ML estimates for real and hypothetical materials (not simulated directly).

1. Ta2Ni (I4/mcm): ML-DFT (r2SCAN) average linear thermal expansivity at T = 300 K 6.6 ×10⁻⁶ K⁻¹
2. V2W7N10 (P4/mbm, No. 127): ML-DFT (r2SCAN) average linear thermal expansivity at T = 300 K 5.0 ×10⁻⁶ K⁻¹
3. Ag2CaGeO4 (I-4, No. 82): ML-r2SCAN, quasi-harmonic to first order α_V/3 at 300 K (r2SCAN) 6.9 ×10⁻⁶ K⁻¹
4. Ba4RhAs (P2_1/c, No. 14): ML-DFT (r2SCAN) average linear thermal expansivity at T = 300 K 15.8 ×10⁻⁶ K⁻¹
5. YCuGa3 (Cmcm, No. 63): ML-r2SCAN, quasi-harmonic to first order α_V/3 at 300 K (r2SCAN) 14.5 ×10⁻⁶ K⁻¹
6. RbCu2Cr3O6 (R-3m): ML-r2SCAN, quasi-harmonic to first order α_V/3 at 300 K (r2SCAN) 6.8 ×10⁻⁶ K⁻¹
7. Ti3Mo13 (C2/m, No. 12): ML-r2SCAN, quasi-harmonic to first order α_V/3 at 300 K (r2SCAN) 5.7 ×10⁻⁶ K⁻¹
8. RbAgMoS4 (I-4, No. 82): ML-r2SCAN, quasi-harmonic to first order α_V/3 at 300 K (r2SCAN) 22.0 ×10⁻⁶ K⁻¹
9. Sr2S3 (I4_1md, No. 109): ML-r2SCAN+rVV10 average linear thermal expansivity at T = 300 K 19.9 ×10⁻⁶ K⁻¹
10. Ru15PdSi16 (R3): ML-r2SCAN, quasi-harmonic to first order α_V/3 at 300 K (r2SCAN) 6.1 ×10⁻⁶ K⁻¹
11. Mn3AlNi (C2/m): ML-DFT (r2SCAN) average linear thermal expansivity at T = 300 K 14.0 ×10⁻⁶ K⁻¹
12. Hf2Zn3SiRu (P3m1): ML-r2SCAN, quasi-harmonic to first order α_V/3 at 300 K (r2SCAN) 10.1 ×10⁻⁶ K⁻¹
13. Hf2TaC3 (Pnma, No. 62): ML-r2SCAN, quasi-harmonic to first order α_V/3 at 300 K (r2SCAN) 5.8 ×10⁻⁶ K⁻¹
14. As2S3 (arsenic(III) sulfide) (Pnma, No. 62): ML-r2SCAN+rVV10 average linear thermal expansivity at T = 300 K 20.1 ×10⁻⁶ K⁻¹
15. Th3GaC (Pm-3m): ML-r2SCAN, quasi-harmonic to first order α_V/3 at 300 K (r2SCAN) 7.6 ×10⁻⁶ K⁻¹
16. Ti2ReO6 (P4_2/mnm, No. 136): ML-DFT (r2SCAN) average linear thermal expansivity at T = 300 K 4.6 ×10⁻⁶ K⁻¹